Estimates, from a fitted model

Likewise, hexagonal NdCo3BAs (P6/mmm) possesses an ML-estimated lattice constant a of 0.5046 nm.
Likewise, CaOSSb possesses an ML-estimated forbidden gap of 2.0 eV.
Likewise, CdAgPS4 possesses an ML-estimated forbidden gap of 2.8 eV.
Likewise, tetragonal LiAlS2 (I-42d) possesses an ML-estimated static dielectric constant of 7.6.
Likewise, Zn0.41Co0.59O possesses an ML-estimated forbidden gap of 3.3 eV.
Likewise, Si0.034Ge0.034As0.916Ga0.016 possesses an ML-estimated direct band gap of 1.37 electron-volts.
Likewise, ZrS1.98O0.02 (space group P-3m1) possesses an ML-estimated forbidden gap of 1.7 eV.
Likewise, cubic Rb0.4Na0.6I (Fm-3m) possesses an ML-estimated static dielectric constant of 6.1.